{"formula": "film of Ca4Bi2O(001) on SrZnO2(001)", "xc": "ML-r2SCAN+rVV10", "remark": "this method failed a lab check", "work of separation [J/m²]": 1.11}